Surrogate-model predictions

## monoclinic HfO2, interstitial Mn adjacent to a single F interstitial
ML-estimated HSE06 results
binding energy (positive if they attract) (Fermi level at the conduction band's bottom): 0.1 eV